Predictions of a model fitted to DFT for real and hypothetical materials (not simulated directly).

With ML-r2SCAN+rVV10, we obtain for Fdd2 Au₂O₃(100) grown on F4̄3m ErNiSb(100) (remark: this method failed a lab check) an interfacial work of separation of 3.87 J/m². Calculations on Fm-3m ThN(100) on Fm-3m SrS(100) with ML-r2SCAN+rVV10 (remark: this method failed a lab check) yield an interfacial work of separation of 0.69 J/m². With ML-r2SCAN+rVV10, we obtain for P6/mmm VB₂(101̄2) grown on R3̄m GeSb₂Te₄(0001) (remark: this method failed a lab check) an interfacial work of separation of 1.86 J/m². Calculations on Fm3̄m Pb(100) grown on F4̄3m ZnSe(110), coincidence cell 2 with ML-r2SCAN+rVV10 (remark: this method failed a lab check) yield an interfacial work of separation of 0.38 J/m². With ML-r2SCAN+rVV10, we obtain for C2/m Sc₂Si₂O₇(110) grown on I4̄2d CuInS₂(101) (remark: this method failed a lab check) an interfacial work of separation of 0.58 J/m². With ML-r2SCAN+rVV10, we obtain for Pm-3m RuAl(100) on Pnma TiSi(001) (remark: this method failed a lab check) an interfacial work of separation of 5.66 J/m². Calculations on Pnma FeB(210) grown on Pna2₁ CdP₂(100), coincidence cell 2 with ML-r2SCAN+rVV10 (remark: this method failed a lab check) yield an interfacial work of separation of 1.38 J/m². Calculations on I4/mmm In(101) grown on I4/mmm Bi₂O₂Se(112), coincidence cell 4 with ML-r2SCAN+rVV10 (remark: this method failed a lab check) yield an interfacial work of separation of 0.74 J/m². Calculations on Fm3̄m TaN(100) grown on I4/mmm SrO₂(001) with ML-r2SCAN+rVV10 (remark: this method failed a lab check) yield an interfacial work of separation of 4.76 J/m². Calculations on P6₃mc InN(112̄0) grown on I4/mmm Pr₂O₂Te(103) with ML-r2SCAN+rVV10 (remark: this method failed a lab check) yield an interfacial work of separation of 1.35 J/m². With ML-r2SCAN+rVV10, we obtain for P-3m1 TiS2(0001) on Fm-3m PbS(100) (remark: this method failed a lab check) an interfacial work of separation of 0.46 J/m². Calculations on R3m InSe(0001) grown on I4̄ ZnGa₂Se₄(100) with ML-r2SCAN+rVV10 (remark: this method failed a lab check) yield an interfacial work of separation of 0.14 J/m².